ML-r2SCAN on a learned potential's paths gives S migration by the vacancy mechanism in GaS (space group R-3) (charge: -2, path: the easiest) a diffusion barrier of 1.2 eV.

ML-r2SCAN+rVV10 gives two-layer Nb2AgSe4 (remark: this method failed a lab check) a separation work of 0.41 J/m^2.

ML-r2SCAN meta-GGA gives hexagonal LaMgRh (space group P-62m) a room-temperature resistivity of 63 micro-ohm cm.

ML-r2SCAN meta-GGA predicts that BaSrFe4O4F4 (space group R-3m) has a bulk modulus B0 of 104 GPa.

ML-r2SCAN+rVV10 gives a neutral In vacancy in InGa2N3 (space group Imm2) (In-rich) an E_f of 5.9 eV.

ML-r2SCAN meta-GGA gives amorphous As57Sc34Ti9 oxynitride with 19% N (remark: a learned potential made the glass) a predicted bandgap energy with band tails included of 2.5 eV.

ML-r2SCAN meta-GGA predicts that Pb2In2O7 (space group Fd-3m) has a bulk modulus B0 of 165 GPa.

ML-r2SCAN+rVV10 with HSE06 band edges gives Pt2Si3(0001) deposited on dicalcium stannide (100) (remark: this method failed a lab check) a Schottky barrier height for electrons of 0.4 eV.

ML-r2SCAN meta-GGA gives monoclinic Hf15IO38PbPt2 (space group P21) an εs of 25.

ML-r2SCAN+rVV10 with HSE06 band edges gives the Ba2BiSbO6(10-11)/zinc oxide (10-10) interface a valence band step from ZnO to Ba2BiSbO6 of 1.2 eV.

ML-r2SCAN meta-GGA gives the (011) surface of Cd3AuS (space group Cmcm) a specific surface energy of 0.5 J/m^2.

ML-r2SCAN meta-GGA gives orthorhombic Br2Li4O (space group Cmcm) an average electron effective mass of 0.4 m_0.